Machine-learning estimates, not calculations

At the ML-predicted HSE06 level, the 1NN complex of an empty Si lattice site with the Li interstitial in 4H-SiC (remark: shallow levels aren't counted) shows a ε(-1/-2) referenced to the valence band edge of 2.04 eV. At the ML-predicted HSE06 level, Ga occupying one Al site directly beside substitutional N on the O site in α-Al2O3 (remark: shallow levels aren't counted) shows a location of ε(0/-1) above the valence band edge of 2.84 eV. At the ML-estimated HSE06 level, interstitial O beside As at an O site in monoclinic HfO2 (remark: shallow levels aren't counted) shows a position of the +5/+3 level above the VBM of 1.23 eV.